About these data: all values are estimated by a machine-learned model of the named method and are neither calculated nor measured. Some random noise has been added.

For a complex of W on the C sublattice and a single Au interstitial at nearest-neighbour separation in C (Fd-3m), the pair dissociation energy (energy needed to split the neutral pair into isolated neutral defects) expected from estimated HSE06 is about 1.4 eV.
The estimated HSE06 result for the binding energy (separated minus paired, all defects neutral) of Li substituting for Ga next to an empty As lattice site in In0.5Ga0.5As, with In and Ga in alternate (001) planes (the real alloy is mostly random) is 1.7 eV.
The short answer is that the estimated HSE06 association energy (energy released on pairing, with all species neutral) for the Zr adatom in the first coordination shell of a vacancy left by a missing W atom in monolayer WSe2 is about 6.14 eV.
If estimated HSE06 is used for SiGe containing substitutional vanadium on the Ge site and the Li-on-Si substitution as nearest neighbours, the resulting pairing energy (isolated neutral defects minus neutral pair, positive if bound) is 2.8 eV.
Q: What is the estimated r2SCAN segregation energy (energy change on moving the dopant from inside the semiconductor to its most stable interface site) for the Sn-on-Ge substitution at the interface that Ge(001) forms with Ta5Si3 (remark: an idealized interface)? A: about -0.69 eV.
Turning to SiGe, ordered as zinc blende (the real alloy is random) with substitutional Se on the Ge site sitting right next to Fe at a site normally held by Ge, the estimated HSE06 neutral-pair binding energy amounts to about 1.6 eV.
For the nearest-neighbour configuration of Mg substituting for Ga and the Sn_Ga substitutional defect in GaAs (F-43m) (remark: all defects neutral), we find the estimated HSE06 defect-pair binding energy to be 1.98 eV.
We consider Si on a host lattice site at the interface that Ge(110) forms with Ni3Si (Cu3Au type) (remark: an idealized interface), for which the estimated r2SCAN best-site segregation energy (interface minus semiconductor interior) is -0.5 eV.
Method: estimated HSE06; property: defect-defect binding energy; structure: the Pd_i defect with the Sc_i defect as its nearest neighbour in hexagonal La2O3 (remark: all defects neutral); value: 1.6 eV.
The estimated HSE06 data give the cumulative binding energy for a vacancy whose nearest neighbours include two Se and two Ga in silicon (remark: all defects neutral) as 7.8 eV.
Based on estimated r2SCAN, the segregation energy (minimum dopant energy over interface sites minus its energy within the semiconductor) for a single S interstitial placed at the amorphous Ga0.7La0.3O1.5-on-Si(001) interface (remark: an idealized interface; a learned potential made the glass) is estimated at -1.95 eV.
Within estimated r2SCAN+rVV10, the work of adhesion (energy per area to part the interface into relaxed surfaces, leaving the impurity where the energy is lower) for the interface between Au(001) and aluminium diboride-type ScB2(10-11) containing 0.38 ML of O (remark: this method has passed no lab check, and failed one on pairs that react) comes to 1.8 J/m².
For Sb(0001)/ζ-Fe2N-type W2C(111) with 2.0 B atoms per square nanometre between film and substrate (remark: this method has passed no lab check, and failed one on pairs that react), the relaxed interfacial work of separation at the estimated r2SCAN+rVV10 level of theory is about 1.76 J/m2.
The entry for the interface between Ag(001) and Si-ended A15-type V3Si(111) containing 12.4 atoms of C per square nanometre (remark: not checked against measurements) records the estimated r2SCAN impurity-modified work of separation as 1.2 J/m².
Turning to Pt(111) deposited over H at a dose of 9.8e14 cm^-2 on rock salt-type VN(001) (remark: this method has passed no lab check, and failed one on pairs that react), the estimated r2SCAN+rVV10 relaxed separation energy per unit area amounts to 1.2 J/m².
